Surrogate-model predictions

## SrF$_2$(111) with an Y(0001) overlayer
ML-predicted r2SCAN+rVV10 results
remark: this method failed a lab check: a work of adhesion's change between two substrates
work of separation: 0.68 J/m2

## quartz-structured GeO$_2$(0001) with a W(110) overlayer
ML-predicted r2SCAN+rVV10 results
remark: this method failed a lab check: a work of adhesion's change between two substrates
work of separation: 0.74 J/m2

## Ta$_2$N(10$\bar{1}$0) [P$\bar{3}$1m] on GaN(10$\bar{1}$0) [P6$_3$mc]
ML-predicted r2SCAN+rVV10 results
remark: this method failed a lab check: work of separation
work of separation: 3.14 J/m2

## I4/mmm Gd2BiO2(001) on I4/mmm Sr4As2O(001)
ML-predicted r2SCAN+rVV10 results
remark: this method failed a lab check: work of separation
work of separation: 1.23 J/m2

## Pt3Sn(111) on BaSO4(100) (baryte structure)
ML-predicted r2SCAN+rVV10 results
remark: this method failed a lab check: a work of adhesion's change between two substrates
work of separation: 0.49 J/m2

## Fe$_3$Si(111) [Fm$\bar{3}$m] on RuB$_2$(100) [Pmmn]
ML-predicted r2SCAN+rVV10 results
work of separation: 4.15 J/m2

## LuS(100) [Fm$\bar{3}$m] on Sn(100) [I4$_1$/amd]
ML-predicted r2SCAN+rVV10 results
work of separation: 1.36 J/m2

## MgWO$_4$($\bar{1}$11) with a CoAl(110) overlayer
ML-predicted r2SCAN+rVV10 results
remark: this method failed a lab check: a work of adhesion's change between two substrates
work of separation: 1.14 J/m2